the ZnO(0001)/Sc3Si5 interface was studied in ML-DFT (r2SCAN), where its interfacial energy γ equals -4.64 J/m^2. Within ML-DFT (r2SCAN), TiC on 4H-SiC(0001) is found to have an interfacial energy γ of 1.15 J/m^2. Within ML-DFT (r2SCAN), the O-terminated diamond(110)/ReB2 interface is found to have an interfacial energy γ of -0.17 J/m^2. the Ge(001)/CrB interface was studied in ML-DFT (r2SCAN), where its interfacial energy γ equals 2.07 J/m^2. Within ML-DFT (r2SCAN), the GaN(0001)/IrSn2 interface is found to have an interfacial energy γ of 1.69 J/m^2. MnNi3 on Ga2AsSb(001) was studied in ML-DFT (r2SCAN), where its interfacial energy γ equals 1.38 J/m^2. Within ML-DFT (r2SCAN), the Ge(111)/TiZn3 interface is found to have an interfacial energy γ of 0.58 J/m^2. Within ML-DFT (r2SCAN), Pd2B on 3C-SiC(110) is found to have an interfacial energy γ of 1.68 J/m^2.